# Predictions of a model fitted to DFT for known or invented materials (not calculations)

1. TcSbC4N3F9 (Pc, no. 7): ML-r2SCAN+rVV10 estimated bandgap 2.48 eV
2. LiCr(GeO3)2 (P3, no. 143): ML-r2SCAN+U shear modulus 83 GPa